Estimates for ideal, clean interfaces

ML-estimated r2SCAN+rVV10 gives rhombohedral Sb(01-15) on top of B2 LiTl(100) a W_sep of 1.03 J/m2.
ML-estimated r2SCAN+rVV10 predicts that Fm-3m Rb2SnCl6(100) on P42/nmc HfO2(001) has a W_sep of 0.26 J/m2.
ML-estimated r2SCAN+rVV10 gives monoclinic TiS3(101) on top of cubic SrO(100) a W_sep of 0.46 J/m2.
ML-estimated r2SCAN+rVV10 predicts that Fm-3m ZrN(100) on P21/c Ba3P14(010) (remark: this method failed a lab check: work of separation) has a W_sep of 0.87 J/m2.
ML-estimated r2SCAN+rVV10 gives monoclinic Ga2O3(100) on top of orthorhombic MoO3(100) a W_sep of 0.19 J/m2.
ML-estimated r2SCAN+rVV10 gives tetragonal Mo2B(001) on top of cubic Yb(110) a W_sep of 2.33 J/m2.
ML-estimated r2SCAN+rVV10 predicts that Pb(111) on GaPO4(01−12) (remark: this method failed a lab check: a work of adhesion's change between two substrates) has a W_sep of 0.31 J/m2.
ML-estimated r2SCAN+rVV10 gives P63/mmc Ti3SiC2(0001) on I4/mmm OsAl2(001) (remark: this method failed a lab check: work of separation) a W_sep of 3.72 J/m2.
ML-estimated r2SCAN+rVV10 gives orthorhombic Pd3S(111) on top of α-Al(111) a W_sep of 3.73 J/m2.
ML-estimated r2SCAN+rVV10 gives tetragonal Ir3Si(001) on top of NaCl-type ErAs(100) a W_sep of 2.97 J/m2.
ML-estimated r2SCAN+rVV10 gives orthorhombic HfTe5(010) on top of hexagonal TaB2(0001) a W_sep of 1.48 J/m2.
ML-estimated r2SCAN+rVV10 predicts that cubic Ir(100) on top of tetragonal CoSn2(100) has a W_sep of 3.61 J/m2.